## RbCdAlTe3 (100) (space group C222_1)
an ML model of the study of adsorption in HSE06+D4 (starting from r2SCAN+rVV10's structures) results
HSE06+D4 adsorption energy of oxygen: 1.21 eV

## Co6Zn5Ge (001) (space group P2/m)
an ML model of the study of adsorption in HSE06 (starting from r2SCAN's structures) results
E_ad of H using HSE06: -0.59 eV

## ordered PtGe0.625Si0.375Se (001) (space group P1)
an ML model of the study of adsorption in HSE06 (starting from r2SCAN's structures) results
OH adsorption energy (HSE06): -0.12 eV

## Cr2MgGe (110) (space group Fm-3m)
ML-RPBE results
RPBE ΔE_ads(*C): 1.92 eV

## Mg4SnN2 (010) (space group Cmcm)
ML-RPBE results
RPBE ΔE_ads(*H): -0.49 eV

## Pb4ZnTe5 (001) (space group I4/mmm)
an ML model of the study of adsorption in HSE06+D4 (starting from r2SCAN's structures) results
HSE06+D4 adsorption energy of fluorine: 0.81 eV

## Mg6Pd2Au (001) (space group P4_2/mnm)
an ML model of the study of adsorption in HSE06+D4 (starting from r2SCAN's structures) results
HSE06+D4 adsorption energy of sulfur: -2.04 eV

## LaPd2Al5 (017) (space group Immm)
an ML model of the study of adsorption in HSE06+D4 (starting from r2SCAN's structures) results
HSE06+D4 adsorption energy of sulfur: -2.39 eV